Surrogate-model predictions

hexagonal WN(0001) on orthorhombic IrSi(101) was studied in ML-r2SCAN+rVV10, where its separation work equals 5.09 J m-2. cubic HoTe(100) on TaN(11-20) [P-62m] was studied in ML-r2SCAN+rVV10, where its separation work equals 1.8 J m-2. Within ML-r2SCAN+rVV10, RuAl(110) on WO3(−101) (monoclinic tungsten trioxide structure) (remark: this method failed a lab check: a work of adhesion's change between two substrates) is found to have an ideal work of separation (W_sep) of 1.1 J m-2. P6/mmm NbAu2(10-10) on I41/a BaMoO4(101) was studied in ML-r2SCAN+rVV10 (remark: this method failed a lab check: work of separation), where its separation work equals 1.44 J m-2. monoclinic ZrTe3(001) on cubic CuS2(100) was studied in ML-r2SCAN+rVV10, where its separation work equals 0.32 J m-2. Within ML-r2SCAN+rVV10, Pm-3m Cu3Au(110) on I4/mmm Ba2ZrO4(110) (remark: this method failed a lab check: work of separation) is found to have a separation work of 1.12 J m-2. Pm-3m NbRh3(110) on R-3m NaHF2(11-20) was studied in ML-r2SCAN+rVV10 (remark: this method failed a lab check: work of separation), where its separation work equals 0.89 J m-2. tetragonal Ir3Si(101) on trigonal ZrTe2(0001) was studied in ML-r2SCAN+rVV10, where its separation work equals 1.13 J m-2. Within ML-r2SCAN+rVV10, cubic Li(110) on cubic LaB6(111) is found to have a separation work of 1.4 J m-2. Within ML-r2SCAN+rVV10, cubic ThSe(100) on hexagonal Zn(0001) is found to have a separation work of 1.26 J m-2. cubic TiW(111) [bcc (111)] on trigonal CaCd2Sb2(0001) was studied in ML-r2SCAN+rVV10 (remark: this method failed a lab check: work of separation), where its separation work equals 2.61 J m-2. cubic Ir(111) on trigonal La2O3(0001) was studied in ML-r2SCAN+rVV10 (remark: this method failed a lab check: work of separation), where its separation work equals 1.41 J m-2. Within ML-r2SCAN+rVV10, orthorhombic perovskite-type LaInO3(010) covered by Hf(0001) (remark: this method failed a lab check: a work of adhesion's change between two substrates) is found to have an ideal work of separation (W_sep) of 4.41 J m-2. Within ML-r2SCAN+rVV10, monoclinic XeF4(10-2) on orthorhombic LaFeO3(100) is found to have a separation work of 2.2 J m-2. tetragonal Co2B(110) on tetragonal La2O2Te(101) was studied in ML-r2SCAN+rVV10 (remark: this method failed a lab check: work of separation), where its separation work equals 1.37 J m-2. Within ML-r2SCAN+rVV10, hexagonal PtSb(10-10) on cubic KZnF3(100) (remark: this method failed a lab check: work of separation) is found to have a separation work of 0.37 J m-2.